Source of all values: a machine-learned model estimating the named method's output, not calculations or measurements. Some random noise has been added.

If estimated r2SCAN is used for Mo on SiGe (001) with interstitial palladium at the interface (remark: an idealized interface), the resulting segregation energy (negative when the best interface site is more stable than a site inside the semiconductor) is -1.6 eV.
The estimated r2SCAN data give the best-site segregation energy (interface minus semiconductor interior) for a single oxygen interstitial at the buried interface of Ti2Pd3-covered Si (001) (remark: an idealized interface) as about -1.1 eV.
Method: estimated r2SCAN; property: segregation energy (minimum dopant energy over interface sites minus its energy within the semiconductor); structure: tellurium on a host lattice site at the SiGe (001) face beneath a layer of Ti2AlC (remark: an idealized interface); value: -2.99 eV.
Estimated minimum segregation energy (interface minus semiconductor interior, at the most favourable site) for hydrogen at an interstitial site in the interfacial region of TaN/Si (111) (remark: an idealized interface) (estimated r2SCAN): -1.46 eV.
For reference, the estimated r2SCAN segregation energy per dopant atom for the HfGe2/Si (110) interface with the titanium interstitial (remark: an idealized interface) is about -1.7 eV.
Estimated r2SCAN | a single hafnium interstitial at the interface of VRh on Ge (001) (remark: an idealized interface) | dopant segregation energy (positive if the dopant prefers the semiconductor interior to every interface site) | -3.4 eV
Our estimated r2SCAN estimate of the dopant segregation energy for an interstitial ruthenium atom where Ti2In5 meets Si (001) (remark: an idealized interface) is about -2.4 eV.
What does estimated r2SCAN give for the segregation energy (best interface site versus semiconductor bulk, negative values favour pile-up) of an interstitial fluorine atom at the junction of Sn and SiGe (110) (remark: an idealized interface)? about -1.7 eV.
For the solute segregation energy (energy with the dopant at its preferred interface site less that with it in the semiconductor) of arsenic occupying one Ge site located at the Ge (110)/EuSi2 (ThSi2 type) boundary (remark: an idealized interface), estimated r2SCAN yields -1.87 eV.
For an interface between Sc3RuC4 and Si (110) containing interstitial manganese (remark: an idealized interface), the interfacial segregation energy (energy at the preferred interface site, taking the semiconductor interior as zero) at the estimated r2SCAN level of theory is -1.83 eV.
The segregation energy (minimum dopant energy over interface sites minus its energy within the semiconductor) obtained with estimated r2SCAN for beryllium at a site normally held by Ge at the buried interface of ZrSi2 (C49)-covered Ge (110) (remark: an idealized interface) is -0.5 eV.
Using estimated r2SCAN, we find that the segregation energy per atom (most stable interface position minus a position inside the semiconductor) for Mo (bcc) on Ge (001) with arsenic at a site normally held by Ge at the interface (remark: an idealized interface) is about -0.99 eV.
In the estimated r2SCAN description of one cobalt atom in an interstitial position in the interfacial region of EuSi2/Si (110) (remark: an idealized interface), the segregation energy (best interface site versus semiconductor bulk, negative values favour pile-up) is -2.99 eV.
